# Estimates from a network trained on simulations for real and hypothetical materials (not simulated directly)

Crystal & Symmetry & Case & Method & Result \\
\hline
Pd$_2$MgSr$_2$ & #71 & - & ML-r2SCAN & F$_{vib}$(600 K) -213 meV/atom \\
Ti2InN & P63/mmc & (10-10) surface & ML-r2SCAN & half the trace of the surface stress tensor (tensile positive) 0.87 N/m \\
TiSb$_4$Se$_{12}$ & #88 & - & ML-r2SCAN & maximum phonon gap 16 cm⁻¹ \\
Ni$_7$Zr$_4$Sb$_4$P$_4$ & #82 & - & ML-r2SCAN & T$_{vis}$ of a 10 nm film 25.4 % \\